Li8La2Sc4Ag19 (space group Amm2) | ML-r²SCAN | ε″ (interband, 1 eV): 38.8
La18Cr2In6NiTe9S9 (space group No. 129) | ML-r2SCAN+rVV10 | ε″ (interband, 1 eV): 13.3
lanthanum iridium germanide LaIr4Ge12 (space group No. 204) | ML-r²SCAN | ε″ (interband, 1 eV): 26.4
CeYTl intermetallic (space group No. 189) | ML-r²SCAN | ε″ (interband, 1 eV): 29.9